Approximate values: calculated results with some random noise added.

In this work, the VBM of the film relative to the substrate for CaPtO3(110) (Cmcm) on top of CsS(101) (Immm) at the approximate r2SCAN+rVV10 with HSE06 band edges level is 0.66 eV.
Method: approximate DFT (r2SCAN); property: ΔEm ([0 0 1] direction); structure: interstitial As (As_i) diffusion in trisilicon tetranitride (Si3N4) (P63/m, β-phase, 1+ charge state); value: 0.0 eV.
Entry for a NbSb2(001) (C2/m)/Gd3NbO7(100) (Cmcm) Schottky contact (remark: this method failed a lab check: a barrier's change between two metals on one substrate; 4f levels left out): approximate r2SCAN+rVV10 with HSE06 band edges n-type Schottky barrier = about 0.58 eV.
Applied to O_As at the AlAs/GaAs(001) interface (1.56·10¹⁴ at./cm²) (remark: a nearly equal site gives another shift), approximate hybrid DFT (HSE06) gives the site-energy difference ΔE (AlAs interior − GaAs interior) as about -1.15 eV.
With exchange and correlation described by approximate hybrid DFT (HSE06), the charge-state transition level (0/+1) referenced to the VBM for In on Hf's site next to interstitial Cu in monoclinic HfO2 (P21/c) is about 3.53 eV.
What does approximate DFT (r2SCAN) give for the energy to move the impurity from the main interface site to a lattice site in the fourth germanium atomic layer of Mg_Ge at the GaAs/Ge(110) heterointerface (1.46·10¹⁴ at./cm²)? about 0.41 eV.
For a system consisting of CuZn(110) in contact with Zr-terminated CaZrO3(010), the approximate r2SCAN+rVV10 with HSE06 band edges n-type Schottky barrier is about 2.12 eV.
If approximate hybrid DFT (HSE06) is used for N on O's site next to Si on Al's site in α-Al2O3 (R-3c), the resulting metastable charge-state transition level (-2/-1) referenced to the VBM is 6.39 eV.
The ΔE_seg (deepest site) that approximate DFT (r2SCAN) assigns to platinum containing dissolved zirconium at 850 kelvin is -0.5 eV.
The CBM of the top layer relative to the bottom layer that approximate r2SCAN+rVV10 with HSE06 band edges assigns to a PtTe2/WTeS heterobilayer is about 0.32 eV.
The short answer is that the approximate r2SCAN (Ansatz, on VASP's structure) dopant segregation energy referenced to the bulk for B_Si at the a-Ti0.62(Si,Ge)0.38/Si0.5Ge0.5 contact (sample 1, plane 4, site 2, neighbours: 2 Ge, 2 Si) is about -0.43 eV.
This section concerns a pair made of interstitial vanadium and a substitutional Au atom in diamond cubic elemental silicon, whose binding energy (neutral defects, isolated defects minus complex) in approximate hybrid DFT (HSE06) is about 1.7 eV.
According to approximate DFT (r2SCAN), the metastable charge-state transition level (0/+1) referenced to the VBM for O_i in m-zirconium(IV) oxide equals about 0.21 eV.
System: C on O's site next to Ga on Hf's site in HfZrO4 (Pc, an ordered alloy); functional: approximate PBE0; metastable charge-state transition level (0/+1) referenced to the VBM: about 4.13 eV.
For a PtSSe/WSi2N4 heterobilayer (remark: this method failed a lab check: barrier for holes), approximate r2SCAN+rVV10 with HSE06 band edges gives the VBM of the bottom layer relative to the top layer as about 0.4 eV.
For Ta migration by the interstitial mechanism in BAs (F-43m, zinc-blende, charge 0, unpaired electrons: 1), we find the approximate DFT (r2SCAN) migration barrier in all three dimensions to be about 3.23 eV.
Note that the approximate hybrid DFT (HSE06) binding energy (Fermi level in the middle of the gap, isolated defects minus complex) for P on C's site next to P on C's site in 4H-SiC (P63mc) is -0.85 eV.
In the case of interstitial Fe (Fe_i) diffusion in gallium sesquioxide (Ga2O3) (C2/m, β-phase, 2+ charge state, unpaired electrons: 4), the upper limit of the migration energy for three-dimensional diffusion from approximate DFT (r2SCAN) is about 1.32 eV.
